Machine-learning estimates, not calculations

GeO2 (P3121), C_i with charge 0, α-quartz | ML-r2SCAN | migration barrier: 2.2 eV
zinc-blende InP, C_P + V_P complex [-2] | ML-estimated HSE06 | diffusion barrier: 2.35 eV
ZnS (F-43m), interstitial aluminum diffusion, zinc-blende, charge +1 | estimated r2SCAN | diffusion barrier: 1.07 eV
BeO (P63mc), vacancy-assisted As on O sites (with V_O), q = -1, wurtzite | surrogate r2SCAN | migration barrier: 4.96 eV
SiC (F-43m), interstitial He diffusion, 3C, charge +2 | ML-estimated r2SCAN | migration energy: 1.86 eV
HfO2, Pd interstitial in charge state 0, monoclinic | ML-r2SCAN | migration energy: 2.37 eV
TiO2, +3 state of the Ru interstitial, anatase | estimated HSE06 | hopping barrier for long-range diffusion: 1.49 eV
ZnSe (F-43m), vacancy-mediated Ga diffusion, zinc-blende, on Se's site, paired with a vacancy of Se, charge +1 | estimated r2SCAN | migration barrier: 1.83 eV